Estimates, from a fitted model

Columns: ML-estimated polycrystalline bulk modulus [GPa]; ML-estimated formation enthalpy [eV/atom]
TbP0.6V0.4O4: 136 -3.3
Ho0.96Tb0.04PO4: 153 -3.4
Na3Bi0.96As0.04: 21.1 -0.46